Approximate values from a learned model for real and hypothetical materials (not simulated directly)

ML-r²SCAN+rVV10 with HSE06 band edges gives Cmcm Gd3NbO7(010) on P41212 SiO2(100) (remark: 4f levels left out) a valence band step from SiO2 to Gd3NbO7 of 2.16 eV.
ML-r²SCAN+rVV10 with HSE06 band edges predicts that Fd-3m Si(110) on Pnma NdGaO3(001) (remark: 4f levels left out) has a valence band step from NdGaO3 to Si of 4.02 eV.
ML-r²SCAN+rVV10 with HSE06 band edges predicts that I41/a SrWO4(001) on I4/mcm Ba3SiO5(110) has a valence band step from Ba3SiO5 to SrWO4 of -2.11 eV.
ML-r²SCAN+rVV10 with HSE06 band edges gives P42/ncm AuI(001) on Fd-3m MgSc2S4(100) a valence band step from MgSc2S4 to AuI of 1.74 eV.